Estimates, from a fitted model

# ML-estimated shear modulus [GPa]; ML-estimated bulk modulus [GPa]; ML-estimated polycrystalline Young's modulus [gigapascals]; ML-estimated melting point [kelvin]
Ti2AlC0.82N0.18, 115 147 270 2229
AlO3Ti4, 96 186 240 2131
Y2Si3Ni (P6/mmm, no. 191), 69 100 170 1833
EuYb4O7, 66 140 170 2488
Au5Co8, 54 165 150 1398
Imm2 Cu2Ga0.02Ge0.98Se3, 22.9 52 58 971
V2CdN2 (Cmmm, no. 65), 102 174 250 1801
Co2O3, 113 236 290 1777
SrV, 10.8 24.4 27 1156
B2Co2Ru, 114 277 300 1583
SiO0.5Se1.5, 13.1 19.7 32 971
Mg2Si0.79Sn0.15Ge0.05Sb0.01, 44.3 53 100 1289
Co0.99Ru0.01, 79 189 210 1730
PdCo3, 73 184 200 1588
Co2ZnZrSb2, 55 115 140 1423
LaAl0.2Ni4.8, 60 138 160 1612
Sc0.752Fe0.188O, 78 168 210 2210
Ba2Sr3O5, 47.6 83 120 2332
MnAl2P3H4SO14, 38.6 67 100 994
NaZnAs3O9, 31.3 62 80 1083
Co9AlLa2, 39.1 112 110 1413
RuCuSr, 30.7 78 80 1145
LiTi6SiC4, 126 162 290 2373
Hf3Si0.65Ge0.35C2, 128 189 310 2872